Estimates for ideal, clean interfaces

Al(001) on Mo2N(100) (anti-anatase structure) | ML-predicted r2SCAN+rVV10 (remark: this method has passed no lab check, and failed one on pairs that react) | work of separation: 2.9 J/m²
Pbcn W2C(101) on I4/mmm ZrH2(101) | ML-predicted r2SCAN+rVV10 | work of separation: 3.2 J/m²
Fm-3m Cu(111) on Fm-3m ZrB12(111) | ML-predicted r2SCAN+rVV10 | work of separation: 4.3 J/m²
cubic LaPb$_{3}$ (100)/tetragonal BaCu$_{2}$O$_{2}$ (001) | ML-predicted r2SCAN+rVV10 (remark: this method failed a lab check: work of separation) | work of separation: 1.6 J/m²
cubic Ir (111)/cubic AlP (111)B | ML-predicted r2SCAN+rVV10 (remark: this method failed a lab check: work of separation) | work of separation: 3.3 J/m²
P63/mmc Cd(0001) on Pbcn W2C(111) | ML-predicted r2SCAN+rVV10 | work of separation: 2.5 J/m²
interface between Sr (001) and TiAl-ended Ti$_{3}$AlC (111) | ML-predicted r2SCAN+rVV10 (remark: this method has passed no lab check, and failed one on pairs that react) | work of separation: 1.7 J/m²
cubic NbIr$_{3}$ (110)/trigonal MgO$_{2}$H$_{2}$ (0001) | ML-predicted r2SCAN+rVV10 (remark: this method failed a lab check: work of separation) | work of separation: 0.8 J/m²
tetragonal Ni$_{3}$P (101)/orthorhombic Ca$_{3}$VN$_{3}$ (010) | ML-predicted r2SCAN+rVV10 (remark: this method failed a lab check: work of separation) | work of separation: 2 J/m²
hexagonal Ti$_{5}$Si$_{3}$ (10$\bar{1}$0)/monoclinic Ta$_{6}$S (10$\bar{1}$) | ML-predicted r2SCAN+rVV10 | work of separation: 4.3 J/m²
cubic BeTe (110)/orthorhombic Pb$_{2}$OClF (010) | ML-predicted r2SCAN+rVV10 | work of separation: 0.6 J/m²
R-3m PdCoO2(0001) on I-42d ZnSnSb2(110) | ML-predicted r2SCAN+rVV10 (remark: this method failed a lab check: work of separation) | work of separation: 3 J/m²